Fr2SrF4 (space group I4/mmm, tetragonal) was studied in ML-DFT-r2SCAN, where its static permittivity equals 9.7.
Within ML-DFT-r2SCAN, Ca2MnV4Ge2O16 (space group C2/c) is found to have a static permittivity of 13.4.
Cs3ScZnRhAu3 (space group F-43m, cubic) was studied in ML-r2SCANh, where its static permittivity equals 13.3.
Fe2Ti3V(PO4)6 (space group P1, triclinic) was studied in ML-r2SCAN+U and HSE06, where its static permittivity equals 10.8.
Within ML-r2SCAN and HSE06, C10H10N6O (space group C2/c, monoclinic) is found to have a static permittivity of 3.93.
Within ML-PBE0, Ba2ZrO4 (space group Pnma, orthorhombic) is found to have a static permittivity of 16.5.
Y2SbIn3Se6 (space group C2/m, monoclinic) was studied in ML-r2SCAN and r2SCAN+rVV10, where its static permittivity equals 51.8.
Fr2MnBr4 (space group P21/c) was studied in ML-r2SCAN and r2SCAN+rVV10, where its static permittivity equals 6.24.
Within ML-r2SCAN and r2SCAN+rVV10, Li2VS2 (space group P-3m1, trigonal) is found to have a static permittivity of 9.0.
Within ML-HSEsol, NpZn3As3 (space group R-3, rhombohedral) is found to have a static permittivity of 23.3.
Cs4Rb2Mn5AgF20 (space group I4/mmm, tetragonal) was studied in ML-r2SCAN+U and HSE06, where its static permittivity equals 8.0.
PtSnO4 (space group C2/m, monoclinic) was studied in ML-r2SCAN and r2SCAN+rVV10, where its static permittivity equals 9.6.
Within ML-HSEsol, K8LiHo3AgF21 (space group Fm-3m) is found to have a static permittivity of 8.2.
Within ML-r2SCANh, TaGe2Sb3O12 (space group P-1, triclinic) is found to have a static permittivity of 23.4.
Within ML-r2SCAN and r2SCAN+rVV10, (NO)(PF6) (space group I213) is found to have a static permittivity of 4.20.
Na2CaZnAs2 (space group Pm, monoclinic) was studied in ML-DFT-r2SCAN, where its static permittivity equals 16.6.
NaSbP2S6 (space group P2_1/c, monoclinic) was studied in ML-DFT-r2SCAN, where its static permittivity equals 16.9.
Within ML-DFT-r2SCAN, Sr3Si6O12N2 (space group P2_1, monoclinic) is found to have a static permittivity of 8.5.
Cs2YNpSe4 (space group P2/m) was studied in ML-r2SCAN+rVV10, where its static permittivity equals 12.9.
Mg5Cr7Bi12Mo4O46 (space group Fddd, orthorhombic) was studied in ML-DFT-HSE06, where its static permittivity equals 42.0.
Within ML-DFT-r2SCAN, Mn3Zn3Ge2Se3S7 (space group P-4m2, tetragonal) is found to have a static permittivity of 9.1.
Within ML-DFT-r2SCAN, SrPa2O6 (space group P-31m, trigonal) is found to have a static permittivity of 15.3.
Within ML-DFT-r2SCAN, Ca2BeCdS4 (space group I-42m, tetragonal) is found to have a static permittivity of 9.6.
Al4SiS4 (space group I-4, tetragonal) was studied in ML-HSEsol, where its static permittivity equals 8.2.